Crystal, Symmetry, Method, Remark, Result
tetragonal CaYIn2Se4, "I4/mmm, no. 139", ML-r2SCAN+rVV10, -, bulk modulus 54 GPa
GaGeSbSe, P3m1, ML-HSE06 hybrid DFT, -, predicted band gap 0.66 eV
"melt-quenched amorphous Ta–Zr–Hf–O (14.2 at.% Ta, 13.3 at.% Zr, 3.4 at.% Hf and 69 at.% O)", -, ML-r2SCAN+rVV10, a learned potential made the glass, volumetric mass density 7.10 g/cm³
tetragonal MnRh3Ge4, "P4/mmm, no. 123", ML-r2SCAN meta-GGA, -, bulk modulus 148 GPa
interface of In0.375Al0.625P with Al0.4375Ga0.5625As0.8125Sb0.1875 on GaAs(001), -, ML-HSE06 + SOC, this method failed a lab check, valence band offset Ev(In0.375Al0.625P) − Ev(Al0.4375Ga0.5625As0.8125Sb0.1875) -0.92 eV
rhombohedral Ga2CaO4, "R-3, no. 148", ML-HSE06 hybrid DFT, -, predicted band gap 4.79 eV
amorphous Ge38Se50Te12, -, ML-HSE06 hybrid DFT, a learned potential made the glass, predicted Eg (without band tails) 1.81 eV
amorphous W52Si40Ta8 oxynitride with 14% N, -, ML-r2SCAN+rVV10, a learned potential made the glass, volumetric mass density 5.12 g/cm³